About these data: all values are estimated by a machine-learned model of the named method and are neither calculated nor measured. Some random noise has been added.

Going by surrogate DFT (r2SCAN), the bulk-to-interface transfer energy (dopant energy at the best interface site minus that in the semiconductor) for substitutional B on the Ge site at the Ge(110) face beneath a layer of ScGa3 (remark: an idealized interface) should be about -0.31 eV.
For reference, the surrogate hybrid DFT (HSE06) pair binding energy (energy released on pairing) for neutral pair from neutral constituents for a Cl–Pd defect pair (Cl_O–Pd_Be) in bromellite (BeO) is about 2.3 eV.
When a W–As defect pair (W(Al)–As(O)) in θ-Al2O3 is treated with surrogate hybrid DFT (HSE06), the complex binding energy for neutral defects (> 0 is attractive) is about 1.7 eV.
Next is Br on C's site next to interstitial Ta in 3C-SiC (F-43m), where surrogate hybrid DFT (HSE06) puts the E_b (neutral pair from neutral constituents, positive = bound) at about 0.5 eV.
